Surrogate-model predictions

P4/mbm Ta3B2(100) on Pnma PtGe(101) | surrogate r2SCAN+rVV10 | work of separation per unit area: 3.68 J/m²
Ni2Ge(100) [Pnma] with a LaPb3(110) [Pm-3m] overlayer | surrogate r2SCAN+rVV10 | work of separation per unit area: 1.98 J/m²